## LiCo2B2 (I4/mmm)
ML-r2SCAN results
elastic constant (C33): 155 GPa